Surrogate-model predictions

{"formula": "α-quartz silicon dioxide", "sg": "P3₂21, #154", "case": "Mg-Se pair (MgSi–SeO)", "xc": "surrogate hybrid DFT (HSE06)", "binding energy Eb for EF at midgap (positive means attraction) [eV]": 1.52}